crystal  symmetry  method  result
dinickel germanide  P-3m1  ML-r2SCAN  electron spin polarisation at εF -4 %
Ba7FePt9  P4/nmm  ML-r2SCAN+rVV10  unsigned degree of spin polarisation at EF 1 %